1. La12Sc7Zn2Ni2 [Pca21, #29]: ML-r2SCAN meta-GGA rigidity modulus 17.5 GPa